These calculated values have been blurred a little, so none is exact

monoclinic HfO2 [P21/c], La on the Hf site by approximate HSE06 (remark: the host may rearrange around La_Hf(+1); the host may rearrange around La_Hf(+2)) → ε(+2/+1) above the valence band maximum 0.27 eV